Values estimated by a neural network for materials that may not exist (not first-principles results):

Crystal; Space group; System; Functional; Ionization potential [eV]
LaBiGa2O6; Cmc2_1; (110) surface; ML-DFT (r2SCAN); 6.07